LaGa0.25Y0.75O3/KTa0.5Nb0.5O3 on Sr0.5Ca0.5TiO3(001); an ML model of a dielectric-dependent hybrid with spin–orbit coupling (remark: this method failed a lab check); ΔEv (LaGa0.25Y0.75O3 relative to KTa0.5Nb0.5O3): 0.20 eV
BaxSr1−xTiO3 (x = 0.5)/YScO3 heterostructure, strained to KTaO3 (001); an ML model of a dielectric-dependent hybrid with spin–orbit coupling (remark: this method failed a lab check); ΔEv (Ba0.5Sr0.5TiO3 relative to YScO3): 0.32 eV
β-Al0.5Ga1.5O3/β-Al1.25Ga0.75O3 on β-Al1.5Ga0.5O3(001); an ML model of a dielectric-dependent hybrid with spin–orbit coupling (remark: this method failed a lab check); ΔEv (β-Al0.5Ga1.5O3 relative to β-Al1.25Ga0.75O3): 0.21 eV
SrHfxSn1−xO3 (x = 0.5)/KTaO3 heterostructure, strained to LaAl0.75Sc0.25O3 (001); an ML model of a dielectric-dependent hybrid with spin–orbit coupling (remark: this method failed a lab check); ΔEv (SrHf0.5Sn0.5O3 relative to KTaO3): -0.27 eV
BiAlO3/BaSnO3 heterostructure, strained to Sr0.5Pb0.5Hf0.5Sn0.5O3 (001); an ML model of a dielectric-dependent hybrid with spin–orbit coupling (remark: this method failed a lab check); ΔEv (BiAlO3 relative to BaSnO3): 1.11 eV
NaNbxSb1−xO3 (x = 0.75)/PbZrO3 heterostructure, strained to KNbO3 (001); an ML model of a dielectric-dependent hybrid with spin–orbit coupling (remark: this method failed a lab check); ΔEv (NaNb0.75Sb0.25O3 relative to PbZrO3): -0.91 eV
SrSnO3/YGaxIn1−xO3 (x = 0.5) heterostructure, strained to NdYO3 (001); an ML model of a dielectric-dependent hybrid with spin–orbit coupling (remark: this method failed a lab check); ΔEv (SrSnO3 relative to YGa0.5In0.5O3): -0.53 eV
NaTaO3/LaxBi1−xAlO3 (x = 0.5) heterostructure, strained to Ca0.5Pb0.5HfO3 (001); an ML model of a dielectric-dependent hybrid with spin–orbit coupling (remark: this method failed a lab check); ΔEv (NaTaO3 relative to La0.5Bi0.5AlO3): -0.19 eV
β-(InxGa1−x)2O3 (x = 0.125)/β-(AlxGa1−x)2O3 (x = 0.375) heterostructure, strained to β-Al1.25In0.5Ga0.25O3 (−201); an ML model of a dielectric-dependent hybrid with spin–orbit coupling (remark: this method failed a lab check); ΔEv (β-In0.25Ga1.75O3 relative to β-Al0.75Ga1.25O3): 0.19 eV
β-Al1.5In0.25Ga0.25O3/β-Al0.25In0.5Ga1.25O3 heterostructure, strained to β-Ga2O3 (001); an ML model of a dielectric-dependent hybrid with spin–orbit coupling (remark: this method failed a lab check); ΔEv (β-Al1.5In0.25Ga0.25O3 relative to β-Al0.25In0.5Ga1.25O3): -0.48 eV
KxNa1−xTaO3 (x = 0.5)/CaSnO3 heterostructure, strained to GdScO3 (001); an ML model of a dielectric-dependent hybrid with spin–orbit coupling (remark: this method failed a lab check); ΔEv (K0.5Na0.5TaO3 relative to CaSnO3): 0.58 eV
PbSnO3/CaZrO3 heterostructure, strained to LaIn0.5Lu0.5O3 (001); an ML model of a dielectric-dependent hybrid with spin–orbit coupling (remark: this method failed a lab check); ΔEv (PbSnO3 relative to CaZrO3): 0.82 eV
β-In0.25Ga1.75O3/β-Al1.25In0.5Ga0.25O3 on β-Ga2O3(001); an ML model of a dielectric-dependent hybrid with spin–orbit coupling (remark: this method failed a lab check); ΔEv (β-In0.25Ga1.75O3 relative to β-Al1.25In0.5Ga0.25O3): 0.13 eV
K0.5Na0.5Ta0.75Nb0.25O3/LaAlxLu1−xO3 (x = 0.75) heterostructure, strained to NaTa0.25Sb0.75O3 (001); an ML model of a dielectric-dependent hybrid with spin–orbit coupling (remark: this method failed a lab check); ΔEv (K0.5Na0.5Ta0.75Nb0.25O3 relative to LaAl0.75Lu0.25O3): -0.48 eV
β-(AlxGa1−x)2O3 (x = 0.625)/β-Al1.25In0.25Ga0.5O3 heterostructure, strained to β-Al0.5In0.5GaO3 (010); an ML model of a dielectric-dependent hybrid with spin–orbit coupling (remark: this method failed a lab check); ΔEv (β-Al1.25Ga0.75O3 relative to β-Al1.25In0.25Ga0.5O3): 0.09 eV
LaxY1−xInO3 (x = 0.5)/CaSnO3 heterostructure, strained to LaScO3 (001); an ML model of a dielectric-dependent hybrid with spin–orbit coupling (remark: this method failed a lab check); ΔEv (La0.5Y0.5InO3 relative to CaSnO3): 0.87 eV
Ba0.5Pb0.5SnO3/NaSbO3 on Ba0.5Ca0.5HfO3(001); an ML model of a dielectric-dependent hybrid with spin–orbit coupling (remark: this method failed a lab check); ΔEv (Ba0.5Pb0.5SnO3 relative to NaSbO3): 0.42 eV
SrxPb1−xHfO3 (x = 0.5)/SrSnxTi1−xO3 (x = 0.75) heterostructure, strained to CaZr0.75Hf0.25O3 (001); an ML model of a dielectric-dependent hybrid with spin–orbit coupling (remark: this method failed a lab check); ΔEv (Sr0.5Pb0.5HfO3 relative to SrSn0.75Ti0.25O3): 1.24 eV
β-AlxIn1−xGaO3 (x = 0.5)/β-Al1.25In0.5Ga0.25O3 heterostructure, strained to β-AlIn0.25Ga0.75O3 (010); an ML model of a dielectric-dependent hybrid with spin–orbit coupling (remark: this method failed a lab check); ΔEv (β-Al0.5In0.5GaO3 relative to β-Al1.25In0.5Ga0.25O3): 0.37 eV
K0.5Na0.5Ta0.5Sb0.5O3/BaxPb1−xHfO3 (x = 0.5) heterostructure, strained to Sr0.5Pb0.5Zr0.25Ge0.75O3 (001); an ML model of a dielectric-dependent hybrid with spin–orbit coupling (remark: this method failed a lab check); ΔEv (K0.5Na0.5Ta0.5Sb0.5O3 relative to Ba0.5Pb0.5HfO3): -1.30 eV
β-AlGaO3/β-AlInxGa1−xO3 (x = 0.25) heterostructure, strained to β-Ga2O3 (010); an ML model of a dielectric-dependent hybrid with spin–orbit coupling (remark: this method failed a lab check); ΔEv (β-AlGaO3 relative to β-AlIn0.25Ga0.75O3): 0.08 eV
KxAg1−xNbO3 (x = 0.5)/PbTiO3 heterostructure, strained to SrTi0.5Ge0.5O3 (001); an ML model of a dielectric-dependent hybrid with spin–orbit coupling (remark: this method failed a lab check); ΔEv (K0.5Ag0.5NbO3 relative to PbTiO3): -0.64 eV
Sr0.5Ca0.5TiO3/BaZrO3 on GdScO3(001); an ML model of a dielectric-dependent hybrid with spin–orbit coupling (remark: this method failed a lab check); ΔEv (Sr0.5Ca0.5TiO3 relative to BaZrO3): 0.58 eV
PbTiO3/AgNbO3 heterostructure, strained to KTaO3 (001); an ML model of a dielectric-dependent hybrid with spin–orbit coupling (remark: this method failed a lab check); ΔEv (PbTiO3 relative to AgNbO3): 0.29 eV
BaHfxSn1−xO3 (x = 0.25)/SrHfO3 heterostructure, strained to BaSnO3 (001); an ML model of a dielectric-dependent hybrid with spin–orbit coupling (remark: this method failed a lab check); ΔEv (BaHf0.25Sn0.75O3 relative to SrHfO3): -0.03 eV
PbZrxHf1−xO3 (x = 0.5)/CaSnO3 heterostructure, strained to LaYO3 (001); an ML model of a dielectric-dependent hybrid with spin–orbit coupling (remark: this method failed a lab check); ΔEv (PbZr0.5Hf0.5O3 relative to CaSnO3): 1.21 eV
NaTa0.25Sb0.75O3/PbTiO3 on PbSnO3(001); an ML model of a dielectric-dependent hybrid with spin–orbit coupling (remark: this method failed a lab check); ΔEv (NaTa0.25Sb0.75O3 relative to PbTiO3): -1.47 eV
NaTaO3/PbZrxSn1−xO3 (x = 0.75) heterostructure, strained to SrZr0.75Hf0.25O3 (001); an ML model of a dielectric-dependent hybrid with spin–orbit coupling (remark: this method failed a lab check); ΔEv (NaTaO3 relative to PbZr0.75Sn0.25O3): -0.60 eV
β-(AlxIn1−x)2O3 (x = 0.75)/β-(InxGa1−x)2O3 (x = 0.125) heterostructure, strained to β-AlIn0.5Ga0.5O3 (−201); an ML model of a dielectric-dependent hybrid with spin–orbit coupling (remark: this method failed a lab check); ΔEv (β-Al1.5In0.5O3 relative to β-In0.25Ga1.75O3): -0.22 eV
Ba0.5Pb0.5Zr0.5Ti0.5O3/CaZrxTi1−xO3 (x = 0.5) heterostructure, strained to KTaO3 (001); an ML model of a dielectric-dependent hybrid with spin–orbit coupling (remark: this method failed a lab check); ΔEv (Ba0.5Pb0.5Zr0.5Ti0.5O3 relative to CaZr0.5Ti0.5O3): 0.96 eV
KTaxNb1−xO3 (x = 0.5)/CaSnO3 heterostructure, strained to YSc0.25In0.75O3 (001); an ML model of a dielectric-dependent hybrid with spin–orbit coupling (remark: this method failed a lab check); ΔEv (KTa0.5Nb0.5O3 relative to CaSnO3): 0.69 eV
β-Ga2O3/β-Al1.25In0.5Ga0.25O3 heterostructure, strained to β-Al1.5In0.25Ga0.25O3 (010); an ML model of a dielectric-dependent hybrid with spin–orbit coupling (remark: this method failed a lab check); ΔEv (β-Ga2O3 relative to β-Al1.25In0.5Ga0.25O3): 0.10 eV